Estimated by a model fitted to DFT

Crystal  Functional  Remark  Result
β-W(100) covered by pentatungsten trisilicide (100)  estimated r2SCAN+rVV10  -  work per unit area to separate the interface into two free surfaces 4.76 J m-2
KErS₂(0001) covered by LiPd(101̄0)  estimated r2SCAN+rVV10  this method failed a lab check: work of separation  work per unit area to separate the interface into two free surfaces 0.39 J m-2
Fd-3m NdMg2(110) on Fddd TiSi2(010)  estimated r2SCAN+rVV10  -  work per unit area to separate the interface into two free surfaces 2.39 J m-2
tin dioxide (100) covered by LiPb(101̄1)  estimated r2SCAN+rVV10  this method failed a lab check: work of separation  work per unit area to separate the interface into two free surfaces 1.82 J m-2
Cmcm YGe(010) on F-43m InAs(110)  estimated r2SCAN+rVV10  this method failed a lab check: work of separation  work per unit area to separate the interface into two free surfaces 1.39 J m-2
P63/m Nb3Te4(10-10) on F-43m ScNiSb(110)  estimated r2SCAN+rVV10  this method failed a lab check: work of separation  work per unit area to separate the interface into two free surfaces 1.28 J m-2
lanthanum oxyorthosilicate (100) covered by aluminum(111)  estimated r2SCAN+rVV10  this method failed a lab check: a work of adhesion's change between two substrates  reversible work per unit area to separate the interface into two free surfaces 1.03 J m-2
P63/mmc Ta2GaC(0001) on P63mc GaN(11-20)  estimated r2SCAN+rVV10  this method failed a lab check: work of separation  work per unit area to separate the interface into two free surfaces 3.25 J m-2
lanthanum gallate (010) covered by tantalum(110)  estimated r2SCAN+rVV10  this method failed a lab check: a work of adhesion's change between two substrates  reversible work per unit area to separate the interface into two free surfaces 3.54 J m-2
Fm-3m TbAs(100) on P42/mnm IrO2(101)  estimated r2SCAN+rVV10  -  work per unit area to separate the interface into two free surfaces 2.32 J m-2
germanium(100) covered by NdCd(111)  estimated r2SCAN+rVV10  this method failed a lab check: work of separation  work per unit area to separate the interface into two free surfaces 2.51 J m-2
Cu₆Sn₅(110) covered by rhenium(0001)  estimated r2SCAN+rVV10  -  work per unit area to separate the interface into two free surfaces 3.03 J m-2
Im-3m Nb(100) on Pna21 CdP2(100)  estimated r2SCAN+rVV10  this method failed a lab check: work of separation  work per unit area to separate the interface into two free surfaces 3.06 J m-2
I-4 Ni3P(100) on R-3c Zr3O(11-23)  estimated r2SCAN+rVV10  -  work per unit area to separate the interface into two free surfaces 4.03 J m-2
Ti₅Al₂C₃(0001) covered by Ru₅Si₃(010)  estimated r2SCAN+rVV10  -  work per unit area to separate the interface into two free surfaces 5.01 J m-2
pentatitanium trisilicide (0001) covered by titanium disilicide (010) [Fddd]  estimated r2SCAN+rVV10  -  work per unit area to separate the interface into two free surfaces 3.68 J m-2
I4/mmm Y2BiO2(001) on Cmcm ScGe2(010)  estimated r2SCAN+rVV10  -  work per unit area to separate the interface into two free surfaces 3.06 J m-2
lead selenide (110) covered by indium monosulfide (101)  estimated r2SCAN+rVV10  -  work per unit area to separate the interface into two free surfaces 0.5 J m-2
divanadium carbide (111) covered by osmium(0001)  estimated r2SCAN+rVV10  -  work per unit area to separate the interface into two free surfaces 5.22 J m-2
R-3m PtCoO2(0001) on I-42d CuAlTe2(110)  estimated r2SCAN+rVV10  this method failed a lab check: work of separation  work per unit area to separate the interface into two free surfaces 3.24 J m-2
NbBO₄(110) covered by titanium trialuminide (101)  estimated r2SCAN+rVV10  this method failed a lab check: work of separation  work per unit area to separate the interface into two free surfaces 2.48 J m-2
Na₂HgO₂(001) covered by hafnium monosilicide (210)  estimated r2SCAN+rVV10  this method failed a lab check: work of separation  work per unit area to separate the interface into two free surfaces 0.88 J m-2
Fd-3m Bi2Ir2O7(100) on Pm-3m PdCu3(100)  estimated r2SCAN+rVV10  -  work per unit area to separate the interface into two free surfaces 1.75 J m-2
platinum monogermanide (001) covered by MgPd(111)  estimated r2SCAN+rVV10  -  work per unit area to separate the interface into two free surfaces 2.6 J m-2